Estimated by a model fitted to DFT

estimated r²SCAN+rVV10 gives Cmcm BaPd(010) on Pm-3m ScRh3(111) a work of separation of 1.76 J/m².
estimated r²SCAN+rVV10 predicts that Pm-3m LaZn(110) on P63/mmc Er(10-10) has a work of separation of 2.05 J/m².
estimated r²SCAN+rVV10 predicts that Cmc21 MoP2(010) on Pnma BaH2(001) (remark: this method failed a lab check: work of separation) has a work of separation of 0.65 J/m².
estimated r²SCAN+rVV10 gives Fm-3m Ni(100) on Fm-3m KCl(100) (remark: this method failed a lab check: work of separation) a work of separation of 0.44 J/m².